Estimated by a model fitted to DFT

We ran surrogate HSE06 on Ge on Ga's site next to La on Ga's site in wurtzite GaN (P63mc) and found that its binding energy (attraction positive) for Ge_Ga(+1) + La_Ga(0) → Ge_Ga–La_Ga(+1) is 0.11 eV. When the nearest-neighbour configuration of Pd substituting for Si and Pt substituting for Si in diamond cubic Si is calculated with surrogate HSE06, the energy lowering upon pairing, Pd_Si(0) + Pt_Si(-1) → Pd_Si–Pt_Si(-1) is 1.23 eV.